Surrogate-model predictions (not simulated directly):

[ML-r²SCAN] amorphous Sb71Be29 oxynitride with 35% N (remark: a learned potential made the glass): formation energy = -1.34 eV/atom
[ML-r²SCAN] Mn₂RhC (space group R3m): energy of formation = -0.11 eV/atom
[ML-HSE] BeIn₂SnN₄ (space group I4̄2m): predicted band gap = 1.40 eV
[ML-r²SCAN] (001) CrVB₃ surface (space group Cmcm): surface energy = 3.43 J/m2
[ML-r2SCAN+rVV10 with HSE06 band edges] TlBiTe₂(0001) deposited on Sb₂S₃(100): valence offset (film less substrate) = 1.36 eV
[ML-r²SCAN] Na2Cr2NpS6 (space group C2/m), temperature: 300: mean lattice thermal conductivity with one isotope of each element at 300 K by the Boltzmann equation in r2SCAN = 3.8 W/(m K)
[ML-r²SCAN] N₆Cu₂Sn (space group Fmmm): plasma frequency = 2.53 eV
[ML-r2SCAN+rVV10] amorphous Sr₁₂Te₈₈ (remark: a learned potential made the glass): density = 5.61 g/cm³